Estimates from a network trained on simulations for known or invented materials (not calculations)

V₄Ru₅Ga (P4/mmm) / ML-DFT (r2SCAN) / minimum unscreened ħω_p over polarizations: 1.89 eV